Predictions of a model fitted to DFT for known or invented materials (not first-principles results):

Compound & Symmetry & System & Theory & Remark & Result \\
\hline
La$_4$O$_2$S$_4$ & P2$_1$/c, no. 14 & - & ML-r²SCAN+rVV10 & - & bulk modulus 82 GPa \\
amorphous Hf0.7Y0.3O1.85 on monolayer MoSe2 & - & - & ML-r²SCAN with hybrid band edges & a learned potential made the glass; this method failed a lab check & electron barrier 2.33 eV \\
In & I4/mmm & dilute W solute & ML-r2SCAN meta-GGA & - & heat of solution from its element 3.10 eV \\
TaN (100)/single-layer GaTe junction & - & - & ML-r²SCAN+rVV10 & - & unrelaxed work of separation 1.34 J/m² \\
C$_{24}$H$_{26}$Br$_{14}$N$_4$Si & C2/m, no. 12 & - & ML-r²SCAN+rVV10 & - & hole mass 6.5 m_e \\
FeCrRhO4 & Imma & - & ML-r²SCAN+U & - & bulk modulus 200 GPa \\
CuC$_3$NH$_4$Br bilayer & - & - & ML-r²SCAN+rVV10 & this method failed a lab check & work of separation 0.231 J/m² \\
Sc dissolved in Ti at 850 K & - & - & ML-r2SCAN meta-GGA & - & free energy of segregation to grain boundaries -0.11 eV \\
CsKRb$_2$ReOsO$_8$ & I$\bar{4}$, no. 82 & - & ML-r²SCAN+rVV10 & - & hole mass 21.7 m_e \\
Mn$_2$Ti$_3$Sn(WO$_4$)$_6$(11$\bar{2}$0) surface & P3, no. 143 & - & ML-r2SCAN meta-GGA & - & surface energy 1.07 J/m² \\
Na$_2$VCl$_4$ & Cmmm, no. 65 & - & ML-r²SCAN+rVV10 & - & mean electron effective mass 3.1 electron masses \\
P63/mmc MnAs(10-10) on Fm-3m Li2Se(110), fit 3 & - & - & ML-r²SCAN+rVV10 with HSE06 band edges & this method failed a lab check & electron barrier 1.65 eV \\
Cu dissolved in Rh at 800 K & - & - & ML-r2SCAN meta-GGA & - & free energy of segregation to grain boundaries -0.24 eV \\
Eu$_3$Tl$_2$ & P4/mbm, no. 127 & - & ML-PBEsol+SOC & - & resistivity at 300 K 93 μΩ cm \\
Cs$_2$Ca$_2$TiTa$_2$O$_{10}$(100) surface & Fmm2, no. 42 & - & ML-r2SCAN meta-GGA & - & ionization potential 2.80 eV \\
Rh$_2$PaVO$_8$ & P1, no. 1 & - & ML-HSE06 hybrid DFT & - & predicted band gap 1.62 eV \\